compound  space group  system  functional  remark  result
Sn2SSe  R3m  -  ML-r2SCAN+rVV10  -  predicted band gap Eg 0.23 eV
InxGa1−xSb (x = 0.4375)/In0.125Al0.3125Ga0.5625Sb heterojunction grown on InAs(001)  -  -  ML-HSE06 with spin–orbit coupling  this method failed a lab check  band offset CBM(In0.125Al0.3125Ga0.5625Sb) − CBM(In0.4375Ga0.5625Sb) 0.37 eV
GdHfTaO6  Pna21  -  ML-DD-r2SCANH with spin-orbit coupling  -  predicted band gap Eg 6.62 eV
Tl2InTaS5  P21/m  S migration by the vacancy mechanism, path: the easiest  ML-r2SCAN on a learned potential's paths  -  migration barrier 0.75 eV
AgAl4Se5(SeH)3  Pm  -  ML-r2SCAN  -  static k value 8.3
argyrodite-type Ag7TaS6  Pc  point defect W_{Ta}, Δμ at the growth limit of lowest defect ΔHf  ML-r2SCAN with HSE06 band edges  further charges may be stable  formation energy with the Fermi level at midgap 0.73 eV
P-3m1 SrZn2As2(0001) on P-4m2 CdZnTe2(100) [zincblende (110)]  -  -  ML-r2SCAN+rVV10 with HSE06 band edges  -  band offset VBM(SrZn2As2) − VBM(CdZnTe2) 0.44 eV
Na9Li3I3ClO4  R3m  -  ML-r2SCAN  -  average electron effective mass 0.39 mₑ